iron-boron-phosphorus glass (81 at.% Fe, 8 at.% B and 11 at.% P) was studied in ML-r2SCAN meta-GGA (remark: a learned potential made the glass), where its formation energy equals -0.03 eV atom⁻¹.

amorphous Fe51Co17P15Al17 was studied in ML-r2SCAN meta-GGA (remark: a learned potential made the glass; the modulus is about 15% above a fully relaxed glass's), where its modulus of elasticity in tension equals 149 GPa.

the NbN(110) (rock salt type)–Cd(0001) interface was studied in ML-r²SCAN+rVV10 (remark: this method failed a lab check), where its interfacial work of separation equals 1.84 J m-2.

Y$_{4}$Er$_{6}$Ru$_{5}$Se$_{10}$O$_{15}$ [P4/n] was studied in ML-r2SCAN meta-GGA, where its effective mass of electrons equals 1.09 m₀.